These calculated values have been blurred a little, so none is exact

approximate HSE06 gives Fe on Ga's site next to S on O's site in β-Ga2O3 in C2/m (remark: Fe_Ga–S_O(+6) may not be converged; the host may rearrange around Fe_Ga–S_O(+6); S_O(+4) may not be converged; the host may rearrange around S_O(+4)) a pairing energy (isolated defects minus complex) for Fe(Ga) (q = +1) + S(O) (q = +4) + h⁺ -> (Fe(Ga)-S(O)) (q = +6) of 0.6 eV.
approximate HSE06 gives C on O's site next to interstitial F in α-quartz SiO2 in P3221 (remark: C_O–F_i(+3) can rearrange into a lower defect; C_O–F_i(+3) may not be converged; C_O–F_i can rearrange into a lower defect; the host may rearrange around C_O–F_i(+3); F_i(+1) can rearrange into a lower defect; F_i can rearrange into a lower defect) a pairing energy (isolated defects minus complex) for C(O) (q = +2) + F(i) (q = +1) -> (C(O)-F(i)) (q = +3) of 4.25 eV.
approximate HSE06 predicts that a nearest-neighbor Bi(Si)–C(Si) pair in Si has a pairing energy (isolated defects minus complex) for Fermi energy at the valence band edge of -0.13 eV.
approximate HSE06 predicts that a nearest-neighbor Mg(Ga)–H(i) pair in Ga1 P1 has a pairing energy (isolated defects minus complex) for Mg(Ga) (q = -1) + H(i) (q = -1) -> (Mg(Ga)-H(i)) (q = -2) of -0.36 eV.
approximate HSE06 gives a nearest-neighbor Zr(Hf)–O(i) pair in monoclinic HfO2 a pairing energy (isolated defects minus complex) for Zr(Hf) (q = 0) + O(i) (q = 0) -> (Zr(Hf)-O(i)) (q = 0) of 0.29 eV.
approximate HSE06 gives a nearest-neighbor Hf(Al)–V(La) pair in rhombohedral LaAlO3 in R-3c a pairing energy (isolated defects minus complex) for Fermi energy at mid-gap of 0.94 eV.
approximate HSE06 predicts that La on Zr's site next to N on O's site in HfZrO4 in Pc (an ordered alloy) has a pairing energy (isolated defects minus complex) for La(Zr) (q = -1) + N(O) (q = -1) -> (La(Zr)-N(O)) (q = -2) of -0.1 eV.
approximate HSE06 predicts that a nearest-neighbor O(C)–V(Si) pair in 4H-SiC (remark: v_Si can rearrange into a lower defect) has a pairing energy (isolated defects minus complex) for O(C) (q = 0) + V(Si) (q = -2) -> (O(C)-V(Si)) (q = -2) of 5.28 eV.
approximate HSE06 predicts that a nearest-neighbor C(N)–C(N) pair in Ga1 N1 has a pairing energy (isolated defects minus complex) for C(N) (q = -1) + C(N) (q = 0) -> (C(N)-C(N)) (q = -1) of 0.85 eV.
approximate HSE06 gives Si on Ga's site next to interstitial H in InGaZnO4 in P2/m (an ordered alloy) a pairing energy (isolated defects minus complex) for neutral defects of -0.63 eV.
approximate HSE06 predicts that a nearest-neighbor Ge(Al)–N(i) pair in Al1 N1 has a pairing energy (isolated defects minus complex) for Ge(Al) (q = -1) + N(i) (q = -1) -> (Ge(Al)-N(i)) (q = -2) of 1.13 eV.
approximate HSE06 gives a nearest-neighbor Hf(Y)–Hf(Y) pair in cubic Y2O3 a pairing energy (isolated defects minus complex) for Hf(Y) (q = -1) + Hf(Y) (q = 0) -> (Hf(Y)-Hf(Y)) (q = -1) of 0 eV.
approximate HSE06 gives a nearest-neighbor Si(As)–V(Ga) pair in As1 Ga1 (remark: Si_As–v_Ga(0) can rearrange into a lower defect; Si_As–v_Ga can rearrange into a lower defect; v_Ga can rearrange into a lower defect) a pairing energy (isolated defects minus complex) for neutral defects of 0.94 eV.
approximate HSE06 predicts that a nearest-neighbor Li(Mg)–Na(Mg) pair in Mg1 O1 has a pairing energy (isolated defects minus complex) for Li(Mg) (q = 0) + Na(Mg) (q = -1) -> (Li(Mg)-Na(Mg)) (q = -1) of 0.3 eV.
approximate HSE06 predicts that a nearest-neighbor N(O)–F(i) pair in m-ZrO2 (remark: N_O–F_i can rearrange into a lower defect; F_i can rearrange into a lower defect) has a pairing energy (isolated defects minus complex) for Fermi energy at mid-gap of -0.58 eV.
approximate HSE06 gives a nearest-neighbor Al(Ti)–Mg(Ti) pair in anatase TiO2 (remark: the host may rearrange around Al_Ti–Mg_Ti(+1); a lower state of Al_Ti–Mg_Ti(+1) may be missing; the host may rearrange around Mg_Ti(+1)) a pairing energy (isolated defects minus complex) for Al(Ti) (q = 0) + Mg(Ti) (q = +1) -> (Al(Ti)-Mg(Ti)) (q = +1) of 1.17 eV.
approximate HSE06 gives a nearest-neighbor Ca(Al)–Cl(O) pair in corundum (Al2O3) a pairing energy (isolated defects minus complex) for Ca(Al) (q = 0) + Cl(O) (q = +1) -> (Ca(Al)-Cl(O)) (q = +1) of 0.93 eV.
approximate HSE06 predicts that a nearest-neighbor C(O)–F(O) pair in bixbyite In2O3 in Ia-3 has a pairing energy (isolated defects minus complex) for C(O) (q = +2) + F(O) (q = +1) -> (C(O)-F(O)) (q = +3) of -0.27 eV.
approximate HSE06 gives Si on Zn's site next to a vacancy of O in wurtzite ZnO in P63mc (remark: Si_Zn–v_O(+4) may not be converged) a pairing energy (isolated defects minus complex) for Fermi energy at mid-gap of -1.71 eV.
approximate HSE06 gives a nearest-neighbor Y(La)–V(O) pair in A-type La2O3 (remark: a level of Y_La(-1) may be missing) a pairing energy (isolated defects minus complex) for Fermi energy at the conduction band edge of -0.23 eV.
approximate HSE06 predicts that a nearest-neighbor Nb(W)–V(S) pair in tungstenite (WS2) in P63/mmc has a pairing energy (isolated defects minus complex) for neutral defects of 0.24 eV.